Neural-network predictions for known or invented materials (not first-principles results)

Calculations on Tm₃HfH₃S₃O₁₇ (space group I4/m) with ML-r2SCAN yield an electronic part of the relative permittivity (ε_el) of 3.1.
With ML-r2SCAN, we obtain for Au₈InN₂ (space group P1̄) a plasma energy ħω_p of 3.9 eV.
Calculations on AlInGe₃As₂Se₁₂ (space group P222) with ML-r²SCAN+rVV10 yield a conduction-band effective mass of 0.7 mₑ.
With ML-r2SCAN, we obtain for Ca2Sn (space group Pnma) (temperature: 300) an average lattice thermal conductivity κ_L at 300 K without isotope scattering (Boltzmann transport equation, r2SCAN) of 1.5 W m-1 K-1.
With ML-HSE06, we obtain for BiLi₃Se₄ (space group Cm) a formation energy of -0.8 eV atom⁻¹.
With ML-r2SCAN, we obtain for Rb₆LaCd₂Re₂SbO₁₆ (space group C2/c) a valence-band hole effective mass of 5 mₑ.
With ML-r²SCAN+rVV10, we obtain for amorphous Al₂O₃-SnO₂-ZnO (molar ratio 33.3:37.3:29.3) (remark: a learned potential made the glass) a density ρ of 4.8 g/cm^3.
With ML-r²SCAN with HSE06's shift, we obtain for amorphous Si₀.₅₆Al₀.₂₅Ca₀.₁₉O₁.₃₈N₀.₂₁ (remark: a learned potential made the glass; this method failed a lab check) a predicted E_g (Tauc) of 5.9 eV.